Estimates for ideal, clean interfaces

Crystal & Theory & Remark & Work of separation [J/m²] \\
\hline
Pmmn TaNi3(010) on Fm-3m ZrB12(111) & ML-predicted r2SCAN+rVV10 & - & 5.5 \\
Fm-3m Al(110) on P63/mmc C(0001) & ML-predicted r2SCAN+rVV10 & - & 0.3 \\
Fm-3m Cu(100) on Pnnm CaCl2(010) & ML-predicted r2SCAN+rVV10 & this method failed a lab check: work of separation & 0.5 \\
Im-3m Na(110)/P4/mbm Hf$_{3}$Ge$_{2}$(100) junction & ML-predicted r2SCAN+rVV10 & - & 1.1 \\
Cmcm YGe(111)/Pnma Ca$_{3}$AsN(100) junction & ML-predicted r2SCAN+rVV10 & this method failed a lab check: work of separation & 1 \\
Pnma Sb2S3(100) on I-42m Cu2ZnGeS4(001) & ML-predicted r2SCAN+rVV10 & - & 0.3 \\
P-6m2 GaSe(0001)/P4/nmm BaHI(001) junction & ML-predicted r2SCAN+rVV10 & - & 0.2 \\
P4/mbm Nb$_{3}$Si$_{2}$(111)/Pbcn FeAl$_{3}$Si$_{2}$(100) junction & ML-predicted r2SCAN+rVV10 & - & 3.4 \\
R-3m Bi(01-12)/Pnma Ca$_{2}$Ge(100) junction & ML-predicted r2SCAN+rVV10 & this method failed a lab check: work of separation & 1 \\
P6$_{3}$/mmc Ta$_{2}$AlC(0001)/F-43m CdSe(110) junction & ML-predicted r2SCAN+rVV10 & this method failed a lab check: work of separation & 2.3 \\
Pnma PrScO3(100) on R-3m Cs2O(10-14) & ML-predicted r2SCAN+rVV10 & - & 0.9 \\
Fm-3m Al(100)/R-3m KNdS$_{2}$(0001) junction & ML-predicted r2SCAN+rVV10 & this method failed a lab check: work of separation & 0.3 \\
Fm-3m LaH$_{2}$(111)/Cmc2$_{1}$ BaZnF$_{4}$(010) junction & ML-predicted r2SCAN+rVV10 & this method failed a lab check: work of separation & 0.6 \\
Pbam Ca$_{2}$SnO$_{4}$(101)/Fm-3m K$_{2}$Se(110) junction & ML-predicted r2SCAN+rVV10 & - & 0.7 \\
Pnma ZrPtGe(001)/Fm-3m TbAs(100) junction & ML-predicted r2SCAN+rVV10 & - & 1.9 \\
P-3m1 Ti$_{2}$O(01-11)/Fm-3m ScB$_{12}$(111) junction & ML-predicted r2SCAN+rVV10 & - & 6.2 \\
Cmcm YGe$_{3}$(001)/P6/mmm YGa$_{2}$(11-20) junction & ML-predicted r2SCAN+rVV10 & - & 2 \\
Pm-3m Cu$_{3}$Au(110)/Pbcn CaNb$_{2}$O$_{6}$(100) junction & ML-predicted r2SCAN+rVV10 & this method failed a lab check: work of separation & 0.5 \\
I4/mcm Co$_{2}$B(110)/P6/mmm CoSn(10-10) junction & ML-predicted r2SCAN+rVV10 & - & 3.5 \\
P3$_{2}$21 SiO$_{2}$(01-11)/F-43m InAs(110) junction & ML-predicted r2SCAN+rVV10 & - & 0.5 \\
Sr-ended SrZrO$_{3}$(010) (orthorhombic perovskite structure) covered by Rh(001) & ML-predicted r2SCAN+rVV10 & this method failed a lab check: a work of adhesion's change between two substrates & 1.3 \\
Im-3m Li(110)/Pnma LaYO$_{3}$(100) junction & ML-predicted r2SCAN+rVV10 & this method failed a lab check: work of separation & 1.1 \\
I-4 ZnIn$_{2}$Te$_{4}$(100)/F-43m ZnTe(110) junction & ML-predicted r2SCAN+rVV10 & - & 0.2 \\
P-6m2 TaN(11-20)/Fm-3m KH(110) junction & ML-predicted r2SCAN+rVV10 & this method failed a lab check: work of separation & 1.4 \\